Estimates, from a fitted model

Columns: ML-estimated electronic dielectric constant; ML-estimated bulk modulus [gigapascals]
GeP0.1Se0.9: 12.6 33
Mg7SbO12: 3.01 150
Sb2Ge2SeO4: 7.1 42
MgSnAs2: 9.4 54
Mn4Cu7S2O11: 4.78 90
Bi2Ge2SeTe4: 32.5 41
BaSiAg2Te4: 8.1 32
Be0.36Mg0.64O: 2.92 170
EuZn1.94Cd0.06Sb2: 15.0 45
PdCl4: 5.2 16
CrPSe4: 9.1 29
Ca0.06Zn0.94O: 3.70 130
Rb2WBr7Cl: 3.86 11
In4SiV4Se14: 8.1 44
CdGa2TeSe3: 6.9 39
Nb2Te11Tl4: 12.5 22